Neural-network predictions for materials that may not exist:

We ran ML-r2SCAN and HSE06 on Ge2WO6 [Cc] and found that its static dielectric constant is 13.5.

We ran ML-r2SCAN and r2SCAN+rVV10 on CaAg2SnSe4 [I222] and found that its static dielectric constant is 15.3.

We ran ML-r2SCAN and r2SCAN+rVV10 on ZnIn4HgS8 [P-1] and found that its static dielectric constant is 14.6.

We ran ML-PBEsol+U on alpha-EuB3O6 and found that its static dielectric constant is 9.7.

When FrLa2PuAgS8 [P-1] is calculated with ML-r2SCAN+rVV10 and PBEsol+U, the static dielectric constant is 14.9.

We ran ML-PBE0 on SrPtO3 [Cmcm] and found that its static dielectric constant is 11.1.

When Cd2TiO4 [R-3] is calculated with ML-r²SCAN, the static dielectric constant is 8.7.

When Li2Y2B2TeO10 [P21/c] is calculated with ML-r2SCAN and r2SCAN+rVV10, the static dielectric constant is 9.8.

We ran ML-r²SCAN on LiNbTe2 [P63/mmc] and found that its static dielectric constant is 20.2.

We ran ML-r²SCAN on NaKIn2O4 [P63/mmc] and found that its static dielectric constant is 10.1.

We ran ML-r²SCAN on MgZn4O5 [P3m1] and found that its static dielectric constant is 8.2.

We ran ML-r²SCAN on RaSnV2O8 [P21/c] and found that its static dielectric constant is 10.5.

We ran ML-r²SCAN on MgZn6SiAs5P [P-1] and found that its static dielectric constant is 22.1.

When Cu2CdGe5S12 [I-4] is calculated with ML-r2SCAN+rVV10, with HSE06's ε∞, the static dielectric constant is 8.8.

When Mg3Sn5Pt6O25 [P21] is calculated with ML-r2SCANh, the static dielectric constant is 11.0.

We ran ML-r2SCAN, with HSE06's ε∞ on Y3FeO6 [C2/c] and found that its static dielectric constant is 15.2.

When CaAgTeF [P4/nmm] is calculated with ML-r²SCAN, the static dielectric constant is 16.4.

We ran ML-r²SCAN on rocksalt NaH and found that its static dielectric constant is 7.4.

We ran ML-r2SCAN and r2SCAN+rVV10 on CeSn6F16 [P-1] and found that its static dielectric constant is 19.0.

When Cd2Mg2Te3S [C2] is calculated with ML-HSEsol, the static dielectric constant is 8.4.

When Li3YIn2P2O11 [I-4m2] is calculated with ML-HSE, the static dielectric constant is 11.6.

When C15H11IO2S [P-1] is calculated with ML-r2SCAN and r2SCAN+rVV10, the static dielectric constant is 4.06.

When CrSe2Cl2·H2Se [Pmn21] is calculated with ML-r2SCAN and r2SCAN+rVV10, the static dielectric constant is 7.7.

We ran ML-r2SCAN and r2SCAN+rVV10 on KNaSi3S11 [I-42d] and found that its static dielectric constant is 7.2.

We ran ML-r2SCAN+rVV10 and HSE06 on LiVP2Se6 [P1] and found that its static dielectric constant is 10.5.

We ran ML-r²SCAN on RbGa(SeO4)2 [P-3] and found that its static dielectric constant is 6.9.

We ran ML-r2SCAN+U+rVV10 on TaVO5 [P21/c] and found that its static dielectric constant is 33.4.

We ran ML-r2SCAN+U and HSE06 on MnSn2SbO8 [Cmmm] and found that its static dielectric constant is 11.9.

When Cs2Y2NpSe6 [C2/m] is calculated with ML-r2SCAN and r2SCAN+rVV10, the static dielectric constant is 10.5.

We ran ML-r2SCAN0 on SiB3O6 [Pa-3] and found that its static dielectric constant is 3.62.

We ran ML-r2SCAN and r2SCAN+rVV10 on K2Li2NpS4 [C2/m] and found that its static dielectric constant is 9.5.

When CaMgSc4O8 [P21/m] is calculated with ML-HSE, the static dielectric constant is 20.1.